Estimates for ideal, clean interfaces

* hexagonal NiAs(10-10) grown on cubic Al(111): ML-r2SCAN+rVV10 work per unit area to separate the interface into two free surfaces 1.6 J/m2
* CdBr2 (0001) (P63mc) with a Cs2PtCl6 (110) (Fm-3m) overlayer: ML-r2SCAN+rVV10 work per unit area to separate the interface into two free surfaces 0.1 J/m2
* orthorhombic CaBr<sub>2</sub>(110) grown on cubic ScPdSb(110): ML-r2SCAN+rVV10 work per unit area to separate the interface into two free surfaces 0.6 J/m2
* tetragonal Hf<sub>5</sub>Te<sub>4</sub>(100) grown on tetragonal Zr<sub>5</sub>Te<sub>4</sub>(100): ML-r2SCAN+rVV10 work per unit area to separate the interface into two free surfaces 1.9 J/m2
* I4/mmm Pt2Si(112) on Fm-3m Li3Sb(110): ML-r2SCAN+rVV10 (remark: this method failed a lab check: work of separation) work per unit area to separate the interface into two free surfaces 1.8 J/m2
* hexagonal NbN(10-12) grown on rhombohedral RbTmS<sub>2</sub>(0001): ML-r2SCAN+rVV10 (remark: this method failed a lab check: work of separation) work per unit area to separate the interface into two free surfaces 0.5 J/m2
* cubic Ni<sub>3</sub>Si(110) grown on rhombohedral CdCl<sub>2</sub>(0001): ML-r2SCAN+rVV10 (remark: this method failed a lab check: work of separation) work per unit area to separate the interface into two free surfaces 0.8 J/m2
* cubic BaSnO<sub>3</sub>(110) grown on tetragonal CdSiAs<sub>2</sub>(101): ML-r2SCAN+rVV10 work per unit area to separate the interface into two free surfaces 0.7 J/m2
* hexagonal Ru(0001) grown on orthorhombic Nb<sub>2</sub>B<sub>3</sub>(010): ML-r2SCAN+rVV10 work per unit area to separate the interface into two free surfaces 4.9 J/m2
* Im-3m Nb(110) on I41/amd HfSiO4(101): ML-r2SCAN+rVV10 (remark: this method failed a lab check: work of separation) work per unit area to separate the interface into two free surfaces 2 J/m2
* I4/mcm Cr5B3(112) on Pnnm Bi2O2S(110): ML-r2SCAN+rVV10 (remark: this method failed a lab check: work of separation) work per unit area to separate the interface into two free surfaces 2.8 J/m2
* tetragonal Rb<sub>2</sub>HgO<sub>2</sub>(001) grown on cubic Li<sub>3</sub>NbO<sub>4</sub>(100): ML-r2SCAN+rVV10 work per unit area to separate the interface into two free surfaces 0.5 J/m2
* hexagonal Ta<sub>2</sub>AlC(0001) grown on orthorhombic CaAg(010): ML-r2SCAN+rVV10 work per unit area to separate the interface into two free surfaces 2.2 J/m2
* Ce(111) in contact with NbN(001): ML-r2SCAN+rVV10 (remark: this method has passed no lab check, and failed one on pairs that react) reversible work per unit area to separate the interface into two free surfaces 2.6 J/m2
* cubic NaCl(110) grown on hexagonal CrSi<sub>2</sub>(10-10): ML-r2SCAN+rVV10 work per unit area to separate the interface into two free surfaces 0.7 J/m2
* tetragonal Cr<sub>5</sub>B<sub>3</sub>(112) grown on orthorhombic Cu<sub>2</sub>CdSiS<sub>4</sub>(010): ML-r2SCAN+rVV10 (remark: this method failed a lab check: work of separation) work per unit area to separate the interface into two free surfaces 2.2 J/m2